Calculated results with some random noise added

crystal	symmetry	system	theory	remark	result
4H-SiC	P63mc	complex of Mg replacing a Si atom and substitutional Mg on the Si sublattice	approximate HSE06	Mg_Si–Mg_Si can rearrange into a lower defect	+1/0 level relative to the VBM 0.34 eV
monoclinic HfO2	-	W-on-Hf substitution and the O vacancy on neighbouring sites	approximate HSE06	-	binding energy (positive if they attract) (W_Hf(0) + v_O(0) → W_Hf–v_O(0)) 0.7 eV